copper(100)–single-layer zirconium nitride chloride interface by ML-r²SCAN+rVV10 with HSE06 band edges (remark: this method failed a lab check) → ΦBn 0.12 eV
Y2PdZn16 (R3m), neutral Pd vacancy, Pd-rich by ML-r2SCAN → ΔEf 1.90 eV
Sr12BiH24Ir3 (Fm-3m) by ML-r2SCAN → mh* 6.4 m_0
BDy5S4 (I4/m) by ML-HSE06 (remark: 4f levels left out) → predicted bandgap energy 0.00 eV
amorphous Al66Sc19Si15 oxide by ML-r2SCAN (remark: a learned potential made the glass) → εs 9.4
a-Te0.47Ge0.24Sb0.16Si0.13 by an ML model of a learned potential → ρ_mass 5.13 g/cm^3
MgCu2(100)/tungsten carbide (10-11), lattice match 3 by ML-r²SCAN+rVV10 (remark: this method failed a lab check) → work of separation (WoS) 3.36 J m⁻²
barium zincate (01-12)/disilicon dinitride oxide (110) heterojunction, lattice match 3 by ML-r²SCAN+rVV10 with HSE06 band edges → valence band discontinuity ΔEv (positive if higher in BaZnO2) 0.38 eV
F6InP (P2_1/c), (11-1) surface plane by ML-r²SCAN+rVV10 → surface energy γ 0.19 J m⁻²
pentatungsten trisilicide (100)/samarium oxysulfide (01-11) by ML-r²SCAN+rVV10 (remark: this method failed a lab check) → work of separation (WoS) 1.39 J m⁻²
indium(001)–single-layer gallium telluride interface by ML-r²SCAN+rVV10 with HSE06 band edges (remark: this method failed a lab check) → ΦBn 0.51 eV
YWN2 (C2/m), neutral N vacancy, N-rich by ML-r2SCAN → ΔEf 2.50 eV
HgLaRh (Cmcm), (010) surface plane by ML-r2SCAN → work function φ 3.94 eV
a-Hf0.45Ta0.2Y0.2Ti0.15O2 by ML-r²SCAN with HSE06's shift (remark: a learned potential made the glass; this method failed a lab check) → predicted Tauc gap energy ET 4.48 eV
Ba3In3RhSc2 (P-62m) by ML-r2SCAN → bulk modulus B 33.6 GPa
Ca3MnN3 (P63/m), (10-10) surface, from the bulk band edges by ML-r2SCAN → ionization potential (IP) 2.71 eV
amorphous Be0.6Nd0.4O1.2–silicon interface by ML-r²SCAN with hybrid band edges (remark: a learned potential made the glass; this method failed a lab check; 4f levels left out) → conduction-edge offset (barrier for electrons) 2.18 eV
CdO6Pt3 (Cmmm) by ML-r²SCAN+U → G 73 GPa
BeTe2Zn (Pna2_1), (110) surface plane by ML-r²SCAN+rVV10 → surface energy γ 0.45 J m⁻²
As7Ca16Ge6Na (P-1), (100) surface plane by ML-RPBE → energy of hydrogen adsorption with the revised Perdew–Burke–Ernzerhof (RPBE) functional -0.35 eV
Ba2S4V (P2_1/m), (001) surface plane, from the bulk band edges by ML-HSE06 → ionization potential (IP) 3.84 eV
Hf3Ag4 (I4/mmm), (107) surface by ML-r2SCAN → work function φ 4.16 eV
Al2As8BeGa4Si4Sn (Pm), temperature: 300 by ML-r²SCAN+rVV10 → lattice contribution to the thermal conductivity at 300 K (directional average, single isotope per element, r2SCAN + BTE) 26.0 W/(m·K)
ILa4O4Sb (C2/m), Sb-on-La antisite defect, in the growth that favours it most by ML-r²SCAN with HSE06 band edges (remark: further charges may be stable) → formation energy with the Fermi level at midgap 1.69 eV
Hf3Si2 (P4/mbm), (201) surface plane by ML-RPBE → energy of nitrogen adsorption with the revised Perdew–Burke–Ernzerhof (RPBE) functional -2.22 eV
interface between vanadium(110) and palladium silicide (0001) (Fe2P structure) by ML-r²SCAN+rVV10 (remark: this method failed a lab check) → interfacial cleavage energy 3.93 J m⁻²
Ca2O8Ti3 (P6_3mc), F dopant on an O site by ML-r²SCAN with HSE06 band edges (remark: further charges may be stable) → transition level ε(+1/0) measured from the VBM 3.68 eV
Sr3HfSe5 (P4/mmm) by ML-r2SCAN → predicted bandgap energy 0.41 eV
Mg4NbRh5 (P4/mmm), (112) surface plane by ML-RPBE → energy of hydrogen adsorption with the revised Perdew–Burke–Ernzerhof (RPBE) functional -0.76 eV
Hf6N2P7Zr11 (C2/m) by ML-r2SCAN → mean linear CTE at 300 K 7.3 ppm/°C
Tl7Ta8O24 (P2), neutral O vacancy, O-rich by ML-r2SCAN → ΔEf 2.91 eV
a-Mg0.59Al0.21Si0.2O1.31 by ML-r2SCAN (remark: a learned potential made the glass) → predicted energy gap including band tails 3.88 eV